Estimated by a model fitted to DFT

Pb (111)–TiO2 (101) (anatase structure) interface by ML-predicted r²SCAN+rVV10 (remark: this method failed a lab check: a work of adhesion's change between two substrates) => interface separation energy 0.4 J/m²
cubic C (111) covered by orthorhombic ThS2 (001) by ML-predicted r²SCAN+rVV10 => work of separation per unit area 2.5 J/m²
orthorhombic BaCl2 (100) covered by tetragonal MoO2 (001) by ML-predicted r²SCAN+rVV10 (remark: this method failed a lab check: work of separation) => work of separation per unit area 0.8 J/m²
ε-Ni3N (0001) covered by cubic TiIr3 (111) by ML-predicted r²SCAN+rVV10 => work of separation per unit area 5.4 J/m²
stannite-type Ag2ZnSnS4 (001) covered by cubic LaSe (100) by ML-predicted r²SCAN+rVV10 (remark: this method failed a lab check: work of separation) => work of separation per unit area 1.5 J/m²
I-4 ZnGa2S4(100) on F-43m CuCl(100) by ML-predicted r²SCAN+rVV10 => work of separation per unit area 1.1 J/m²
trigonal BaMg2Sb2 (10-11) covered by rhombohedral SrCN2 (01-12) by ML-predicted r²SCAN+rVV10 => work of separation per unit area 0.7 J/m²
Im-3m Ta(111) on Fm-3m ZrB12(111) by ML-predicted r²SCAN+rVV10 => work of separation per unit area 5.7 J/m²
cubic PbTiO3 (110) covered by cubic ScSe (100) by ML-predicted r²SCAN+rVV10 (remark: this method failed a lab check: work of separation) => work of separation per unit area 1.8 J/m²
α-CaF2 (110) covered by half-Heusler YNiSb (110) by ML-predicted r²SCAN+rVV10 => work of separation per unit area 0.9 J/m²
B2 TbZn (100) covered by tetragonal Nb5Te4 (100) by ML-predicted r²SCAN+rVV10 => work of separation per unit area 1.6 J/m²
cubic CaO (100) covered by body-centered cubic Nb (111) by ML-predicted r²SCAN+rVV10 (remark: this method failed a lab check: work of separation) => work of separation per unit area 1.3 J/m²
TiAl (101)–MoB (112) (α-MoB structure) interface by ML-predicted r²SCAN+rVV10 (remark: this method has passed no lab check, and failed one on pairs that react) => interface separation energy 4.2 J/m²
Pm-3m RuAl(110) on Pm-3m VRh3(110) by ML-predicted r²SCAN+rVV10 => work of separation per unit area 4.5 J/m²
pyrochlore Bi2Ir2O7 (110) covered by cubic VH2 (110) by ML-predicted r²SCAN+rVV10 => work of separation per unit area 3.3 J/m²
Cmc21 Bi2GeO5(100) on Fm-3m LiF(100) by ML-predicted r²SCAN+rVV10 => work of separation per unit area 0.5 J/m²